Compound & Symmetry & Theory & Result \\
\hline
AsTeSe$_{2}$ & P1 & ML-r2SCAN+rVV10 and r2SCAN & maximum longitudinal piezoelectric coefficient d$_{33}$* 29.0 pC/N \\
AlInTeO$_{6}$ & P$\bar{3}$1c & ML-r2SCAN shifted to the HSE06 gap & RI at 589 nm (polarization ⊥ c) 1.91 \\
Cs6PdSn2 & R-3m & ML-r2SCAN & electrical resistivity times electron mean free path (ρ·λ) for transport along the best axis 83 ×10⁻¹⁶ Ω m² \\
Ce(PN2)Br & P21/m & ML-r2SCAN shifted to the HSE06 gap & α$_{direct}$ at λ = 589 nm 4.1 per μm \\
Ni$_{7}$Ba$_{2}$F$_{18}$ & P$\bar{1}$ & ML-HSE06 & electronic contribution to the polarizability 26.0 Å³ per formula unit \\
ordered CsCd$_{0.5}$Zn$_{0.5}$Br$_{3}$ & Fm$\bar{3}$m & ML-r2SCAN+rVV10 shifted to the HSE06 gap & direct absorption edge (α = 1 μm⁻¹) 2.69 eV \\
Cs$_{2}$GeOS$_{2}$ & C2/m & ML-r2SCAN+rVV10 & m*$_{DOS}$,h 5.8 mₑ \\
Rh$_{3}$Zn$_{3}$Be$_{5}$ZrSr$_{3}$ & Cmcm & ML-r2SCAN & R(450 nm) 49.6 % \\
MnGe$_{4}$S$_{5}$ & I4 & ML-r2SCAN & lowest energy among non-FM spin configurations, referenced to FM -18 meV per magnetic atom \\
Ca$_{5}$Pd$_{6}$S & Immm & ML-r2SCAN & interband imaginary permittivity ε″ at 2 eV 10.2 \\
Al$_{2}$Ca$_{3}$P$_{4}$ & Pnnm & ML-r2SCAN & phonon zero-point energy E$_{ZP}$ 44.3 meV atom⁻¹ \\
Ag$_{5}$PTe$_{6}$ & C2/m & ML-r2SCAN+rVV10 & unscreened Drude ħω_p 4.22 eV \\